Sc5Si3/In2AsP(001) stack / ML-r²SCAN / interface energy: -0.71 J m-2
AuMo on amorphous ZrO2 with 4.5 O/nm² between them / ML-r²SCAN (remark: a learned potential made the glass; this method failed a lab check) / effective work function of the metal on the dielectric: 4.90 eV
cubic YAg(100) on a cubic Bi4Si3O12(110) substrate / ML-r2SCAN+rVV10 with HSE06 band edges (remark: this method failed a lab check) / Ec − EF at the interface: 1.64 eV
beta-carbon nitride / ML-HSE / predicted band gap: 4.70 eV
tetragonal Ga2 In2 Mn1 Zr7 (P4mm) / ML-r²SCAN / bulk modulus B: 100 GPa
Sr3Zn2MoSN6 (Pnma) / ML-r2SCAN, quasi-harmonic to first order / r²SCAN orientation-averaged coefficient of linear thermal expansion at 300 K: 10.2 ppm/K
amorphous 70.2SiO2-13.5B2O3-12.9TiO2-3.5Al2O3 (mol%) / ML-r2SCAN+rVV10 (remark: a learned potential made the glass) / density: 2.27 g/cm3
amorphous 91Ga2O3-9Ta2O5 (mol%) / ML-r²SCAN (remark: a learned potential made the glass) / predicted electronic gap counting tail states: 3.32 eV